Estimates, from a fitted model

For each compound: ML-estimated E_g [eV]; ML-estimated formation enthalpy [eV per atom]; ML-estimated compression modulus [GPa]
Nb0.5Hf0.5P0.2O1.8 = 1.45 -3.11 187
Ba2Cu(ClO)2 = 2.08 -2.42 55
KMgI3 = 4.54 -1.46 15.8
ZnGeSb2 = 0.54 -0.08 57
Hg0.03Zn0.97Te = 2.04 -0.58 49.4
K2In3CsSe6 = 2.52 -1.06 20.0
AgH2O9P3 = 4.44 -1.91 32.7
Ba2Sb3Mg2Cl9F26 = 3.78 -2.26 16.1